Compound; Functional; Remark; Threshold shift [V]
a-SiO2/a-HfO2 (oxide layer: 50% Pb + 50% Ge); ML-r2SCAN; "a learned potential made the glass; this method failed a lab check; the HfO2 is largely crystalline"; -0.608
a-SiO2/a-HfO2 (oxide layer: 50% Mg + 50% Te); ML-r2SCAN; "a learned potential made the glass; this method failed a lab check; the HfO2 is largely crystalline"; -0.524